Surrogate-model predictions for possibly hypothetical materials.

| Compound | Space group | Case | Method | Result |
|---|---|---|---|---|
| (100)-oriented AgInGeS₄ surface | I4̄ | from the bulk band edges | ML-r2SCAN | ionization energy 6.95 eV |
| Sc5Sb4S | Immm | - | ML-r2SCAN+rVV10 | bulk modulus 76 GPa |
| tetragonal ReO$_2$F$_3$ (rhenium dioxytrifluoride) | #127 | - | ML-r2SCAN+rVV10 | mean electron mass 9.3 m_e |
| tetragonal Na$_3$MgN(001) surface | #129 | - | ML-r2SCAN | work function 2.69 eV |